Machine-learning estimates, not calculations

When fcc Au (111)/rhombohedral RbNdS$_2$ (10$\bar{1}$4) is calculated with ML-estimated r2SCAN+rVV10 (remark: this method failed a lab check: work of separation), the work of separation per unit area is 0.8 J m-2. When P213 OsSi(100) on Fm-3m CaO(100) is calculated with ML-estimated r2SCAN+rVV10, the work of separation per unit area is 1.8 J m-2. We ran ML-estimated r2SCAN+rVV10 on orthorhombic FeP$_2$ (010)/rhombohedral Fe$_2$O$_3$ (01$\bar{1}$2) and found that its work of separation per unit area is 1.5 J m-2. We ran ML-estimated r2SCAN+rVV10 on orthorhombic ZrSi (010)/tetragonal Nb$_3$Si (100) and found that its work of separation per unit area is 3.5 J m-2. When orthorhombic PtGe (101)/fcc Au (110) is calculated with ML-estimated r2SCAN+rVV10, the work of separation per unit area is 2.2 J m-2. When rhombohedral Bi (0001)/monoclinic Cu$_2$SnS$_3$ (010) is calculated with ML-estimated r2SCAN+rVV10 (remark: this method failed a lab check: work of separation), the work of separation per unit area is 0.6 J m-2. We ran ML-estimated r2SCAN+rVV10 on hexagonal VP (10$\bar{1}$0)/rock-salt TbN (100) (remark: this method failed a lab check: work of separation) and found that its work of separation per unit area is 1.4 J m-2. We ran ML-estimated r2SCAN+rVV10 on Fm-3m Pd(100) on I4/mmm Ca4Bi2O(001) (remark: this method failed a lab check: work of separation) and found that its work of separation per unit area is 2 J m-2. When C40 TaGe$_2$ (0001)/fcc Pt (111) is calculated with ML-estimated r2SCAN+rVV10, the work of separation per unit area is 4.5 J m-2. When rhombohedral RbSmO$_2$ (10$\bar{1}$4)/monoclinic Ga$_2$Se$_3$ (010) is calculated with ML-estimated r2SCAN+rVV10, the work of separation per unit area is 0.8 J m-2. We ran ML-estimated r2SCAN+rVV10 on the Re (0001)–MoB (110) interface (remark: this method has passed no lab check, and failed one on pairs that react) and found that its interface separation energy is 4.6 J m-2. When the Co (0001)–corundum-type Ga$_2$O$_3$ (11$\bar{2}$0) interface is calculated with ML-estimated r2SCAN+rVV10 (remark: this method failed a lab check: a work of adhesion's change between two substrates), the interface separation energy is 1.6 J m-2.